At the ML-r2SCAN with HSE06 band edges level, Si on Ga's site in GaAl3N4 (P-43m) (in the growth that favours it most) (remark: further charges may be stable) shows a defect formation energy with E_F halfway between the VBM and CBM of -0.5 eV. According to ML-r2SCAN+rVV10 with HSE06 band edges, S-site N in BS₂ (P2₁/c, #14) (under the most favorable growth conditions for the defect) (remark: further charges may be stable) has a defect formation energy with E_F halfway between the VBM and CBM of 2.1 eV. According to ML-r2SCAN+rVV10 with HSE06 band edges, P-site Pt in Ba₂In₅P₅ (Pnma, #62) (under the most favorable growth conditions for the defect) (remark: further charges may be stable) has a defect formation energy with E_F halfway between the VBM and CBM of 1.7 eV. At the ML-r2SCAN+rVV10 with HSE06 band edges level, Se-site I in Rb₃GePSe₇ (P-1, #2) (under the most favorable growth conditions for the defect) (remark: further charges may be stable) shows a defect formation energy with E_F halfway between the VBM and CBM of 1.4 eV.